Estimates for ideal, clean interfaces

[ML-estimated r²SCAN+rVV10] Fd-3m Ge(111) on Fm-3m Cs2PtCl6(111): work of separation = 0.5 J/m²
[ML-estimated r²SCAN+rVV10] cubic NiAl (111) with a hexagonal Tc (0001) overlayer: work of separation = 4.2 J/m²
[ML-estimated r²SCAN+rVV10] orthorhombic PbZrO3 (100) with a rock-salt TbAs (100) overlayer (remark: this method failed a lab check: work of separation): work of separation = 0.8 J/m²
[ML-estimated r²SCAN+rVV10] tetragonal Ti5Se4 (110) with a cubic LuPd (100) overlayer: work of separation = 2.1 J/m²
[ML-estimated r²SCAN+rVV10] Fm-3m Au(110) on R-3m RbHoSe2(0001) (remark: this method failed a lab check: work of separation): work of separation = 0.4 J/m²
[ML-estimated r²SCAN+rVV10] tetragonal YB4 (100) with a cubic Ir (111) overlayer: work of separation = 3.5 J/m²
[ML-estimated r²SCAN+rVV10] hexagonal CrSi2 (10-10) with a tetragonal CuInS2 (110) overlayer: work of separation = 1.7 J/m²
[ML-estimated r²SCAN+rVV10] vacancy-ordered double perovskite Cs2ZrCl6 (111) with a cubic CdF2 (111) overlayer: work of separation = 0.4 J/m²
[ML-estimated r²SCAN+rVV10] tetragonal CdSnAs2 (110) with a cubic GeTe (110) overlayer: work of separation = 0.8 J/m²
[ML-estimated r²SCAN+rVV10] tetragonal NbAs (103) with a hexagonal ZrB2 (11-20) overlayer: work of separation = 2.4 J/m²
[ML-estimated r²SCAN+rVV10] Sn-ended SrSnO3 (010)–V (110) interface (remark: this method failed a lab check: a work of adhesion's change between two substrates): work of separation = 4.6 J/m²
[ML-estimated r²SCAN+rVV10] orthorhombic Ti6Ge5 (010) with a cubic Ca (111) overlayer: work of separation = 1.9 J/m²
[ML-estimated r²SCAN+rVV10] cubic Ta3Al2C (100) with a bcc Li (100) overlayer: work of separation = 2.5 J/m²
[ML-estimated r²SCAN+rVV10] cubic AgCl (100) with a cubic K2O (111) overlayer: work of separation = 0.4 J/m²
[ML-estimated r²SCAN+rVV10] tetragonal WSi2 (001) with an AlB2-type YSi2 (10-10) overlayer: work of separation = 2.3 J/m²
[ML-estimated r²SCAN+rVV10] Pm-3m RuAl(111) on P63/mmc Os(10-11): work of separation = 5.2 J/m²
[ML-estimated r²SCAN+rVV10] Fm-3m TaN(100) on Cmcm SnSe(010) (remark: this method failed a lab check: work of separation): work of separation = 1.4 J/m²
[ML-estimated r²SCAN+rVV10] Ba(110) on Co-ended CoSi(111) (FeSi structure) (remark: this method has passed no lab check, and failed one on pairs that react): work of separation = 2.2 J/m²
[ML-estimated r²SCAN+rVV10] rhombohedral BiFeO3 (11-20) with a rhombohedral LaAlO3 (11-20) overlayer: work of separation = 3.7 J/m²
[ML-estimated r²SCAN+rVV10] orthorhombic BaMgF4 (010) with a monoclinic TaSe3 (001) overlayer (remark: this method failed a lab check: work of separation): work of separation = 0.2 J/m²
[ML-estimated r²SCAN+rVV10] I-4 Ni3P(110) on Fm-3m TaC(100): work of separation = 2.4 J/m²
[ML-estimated r²SCAN+rVV10] tetragonal AgYTe2 (001) with a cubic TmAu (110) overlayer (remark: this method failed a lab check: work of separation): work of separation = 1.2 J/m²
[ML-estimated r²SCAN+rVV10] cubic LiBr (110) with a cubic TiRu (111) overlayer (remark: this method failed a lab check: work of separation): work of separation = 1 J/m²
[ML-estimated r²SCAN+rVV10] P4/mcc TaTe4(110) on P4132 Mo3Al2C(110): work of separation = 1.7 J/m²
[ML-estimated r²SCAN+rVV10] rhombohedral Sb2TeSe2 (0001) with a hexagonal Li3P (0001) overlayer: work of separation = 0.5 J/m²
[ML-estimated r²SCAN+rVV10] orthorhombic LaInO3 (100) with a hexagonal Al5C3N (0001) overlayer: work of separation = 1.4 J/m²
[ML-estimated r²SCAN+rVV10] delafossite PtCoO2 (01-12) with a CsCl-type TbZn (111) overlayer: work of separation = 3.6 J/m²
[ML-estimated r²SCAN+rVV10] Ta(110) on NbN(110) (rock salt structure) (remark: this method has passed no lab check, and failed one on pairs that react): work of separation = 4.2 J/m²
[ML-estimated r²SCAN+rVV10] monoclinic Ga2Se3 (010) with an orthorhombic ScGe (010) overlayer (remark: this method failed a lab check: work of separation): work of separation = 1.4 J/m²
[ML-estimated r²SCAN+rVV10] Zn(0001) on HfSi2(101) (C49 structure) (remark: this method has passed no lab check, and failed one on pairs that react): work of separation = 1.8 J/m²
[ML-estimated r²SCAN+rVV10] Ta2Si (112)–Ce (001) interface (remark: this method has passed no lab check, and failed one on pairs that react): work of separation = 3.2 J/m²
[ML-estimated r²SCAN+rVV10] orthorhombic Ti9Se2 (100) with a cubic TmAu (110) overlayer: work of separation = 2.8 J/m²